Output of a DFT surrogate for materials that may not exist

- BaNi3Cu intermetallic (#221): ML-r2SCAN sunlight absorbed by an opaque piece 43.9 %
- Cu8Al intermetallic (#139): ML-r2SCAN reflectance (633 nm) 86.0 %